Estimates, from a fitted model

Columns: ML-estimated Debye characteristic temperature [kelvin]; ML-estimated volume per atom [Å^3]; ML-estimated enthalpy of formation [eV/atom]
RbP is 187 31 -0.50
Co$_{1.19}$Fe$_{0.81}$CrGa is 414 12.1 -0.14
GeCu$_{2}$ (P6$_{3}$/mmc) is 310 13.3 -0.03
Na(VSe)$_{2}$ is 252 19.2 -0.94
Mg$_{4}$Si$_{4}$Pt$_{3}$O$_{18}$ is 522 10.8 -2.36
Gd(AgGe)2 (I4/mmm) is 261 19.6 -0.41
Nb$_{3}$Ni is 360 16.3 -0.11
ZnCoN (P6/mmm) is 430 11.1 -0.10
Eu3Ag3Sb4 is 190 27 -0.76
Co$_{1.32}$Fe$_{0.68}$EuGa is 249 17.7 -0.29
BaRhPb$_{3}$ (I4mm) is 146 28 -0.46
Ce0.89Sn0.11O2 is 441 13.5 -3.59
Zr$_{0.95}$Hf$_{0.05}$VGe is 402 16.9 -0.71
ZrTaTiFe is 277 17.2 -0.10
BaCd3Ga is 187 26 -0.32
LaB is 297 21 -0.38
NbTaTiAlTm is 267 19.3 -0.24
EuCa2Sb2 is 224 34 -1.25
YbGa$_{0.74}$Al$_{0.26}$Pd is 211 19.5 -0.83
CCeGe$_{2}$Pr$_{2}$ is 251 24 -0.77
Mg$_{4}$Pd$_{7}$P$_{6}$ is 273 15.2 -0.66
Ba$_{2}$Ta$_{6}$Mo is 173 23 0.14
Sr$_{2}$Te$_{0.62}$CuW$_{0.38}$O$_{6}$ is 398 12.5 -2.29
Ba$_{5}$F$_{4}$Ag$_{5}$ is 175 26 -1.80